# ML estimates (not calculations)

With ML-r2SCAN meta-GGA, we obtain for LaRh3Co (space group No. 221) an elastic constant (C44) of 59.3 GPa.

With ML-r2SCAN meta-GGA, we obtain for AgVF6 (space group No. 12) an elastic constant (C44) of 8.4 GPa.

Calculations on RuFe2Ga2 (space group I4/mmm) with ML-r2SCAN meta-GGA yield an elastic constant (C44) of 98.8 GPa.

With ML-r2SCAN meta-GGA, we obtain for Ho2Sc6Cu4Ni18Ge15 (space group No. 63) an elastic constant (C44) of 68.5 GPa.

Calculations on Ra2InBr2F3 (space group No. 70) with ML-r2SCAN+rVV10 yield an elastic constant (C44) of 14.3 GPa.

Calculations on Mg8RhZr2 (space group No. 71) with ML-r2SCAN meta-GGA yield an elastic constant (C44) of 44.6 GPa.

With ML-r2SCAN meta-GGA, we obtain for SmCu2Ge2 (space group No. 139) an elastic constant (C44) of 72.3 GPa.

Calculations on Ge4S9 (space group No. 29) with ML-r2SCAN+rVV10 yield an elastic constant (C44) of 3.9 GPa.

With ML-r2SCAN meta-GGA, we obtain for Ba2RuSr6 (space group P-3m1) an elastic constant (C44) of 6.3 GPa.

With ML-r2SCAN meta-GGA, we obtain for Nb3Zn4Ga2Pd4 (space group I41/amd) an elastic constant (C44) of 77.4 GPa.

Calculations on YBiS (space group No. 129) with ML-r2SCAN+rVV10 yield an elastic constant (C44) of 25.5 GPa.

Calculations on Ba2PdGa (space group No. 123) with ML-r2SCAN meta-GGA yield an elastic constant (C44) of 11.4 GPa.

Calculations on NbCoAl (space group No. 189) with ML-r2SCAN meta-GGA yield an elastic constant (C44) of 121.3 GPa.

Calculations on Nb3PN (space group Cmcm) with ML-r2SCAN meta-GGA yield an elastic constant (C44) of 114.7 GPa.

With ML-r2SCAN meta-GGA, we obtain for Sn5Cu2Al (space group No. 140) an elastic constant (C44) of 16.0 GPa.

Calculations on Y6P3TeSe2 (space group No. 12) with ML-r2SCAN meta-GGA yield an elastic constant (C44) of 73.8 GPa.